We used a machine-learned model to estimate what the named method would give for every value below; these are not calculations or measurements. Some random noise has been added.

We report the estimated r2SCAN dopant segregation energy (positive if the dopant prefers the semiconductor interior to every interface site) for the Pt_i defect at the Nb/Si(110) interface (remark: an idealized interface) as -2.58 eV.
Evaluating the neutral-pair binding energy (positive when the pair is more stable than its separate neutral parts) for a complex of an interstitial Na atom and Ni at a site normally held by Ga at nearest-neighbour separation in Ga2O3 with estimated HSE06 gives 0.7 eV.
Estimated HSE06 puts the total binding energy (fully separated minus clustered, neutral charge states throughout) for a vacancy whose nearest neighbours include one Sn and three Zn in silicon at 6.4 eV.
For reference, the estimated HSE06 neutral-state binding energy for Cl at a site normally held by As as a nearest neighbour of F occupying one As site in zinc-blende BAs is about 1.53 eV.
The predicted bulk-to-interface transfer energy (dopant energy at the best interface site minus that in the semiconductor) for Ge substituting for Si at an interface site in the CaAl2/Si(001) stack (remark: an idealized interface), using estimated r2SCAN, is -0.22 eV.
With exchange and correlation described by estimated r2SCAN, the segregation energy (negative when the best interface site is more stable than a site inside the semiconductor) for the Zn_i defect at the buried interface of Mo3Ga-covered Si(110) (remark: an idealized interface) is -1.3 eV.
Applied to one Ta atom in an interstitial position next to interstitial Ta in zinc-blende InP, estimated HSE06 gives the pairing energy (isolated neutral defects minus neutral pair, positive if bound) as about 1.43 eV.
